Crystal, Space group, Theory, C11 [GPa]
trigonal SnSrSi2O8, P-3m1, ML-DFT (r2SCAN), 186
cubic Pt6Ti2B, Fm-3m, ML-DFT (r2SCAN), 302